* Pm-3m TbHg(100) on Fm-3m PbF2(111): ML-r²SCAN+rVV10 with HSE06 band edges (remark: this method failed a lab check; 4f levels left out) barrier height ΦBn 1.5 eV
* Ca₂ZnP₂ (#72), temperature: 300: ML-r²SCAN+rVV10 mean κ_lat at 300 K with no phonon–isotope scattering (r2SCAN phonon BTE) 3 W/m·K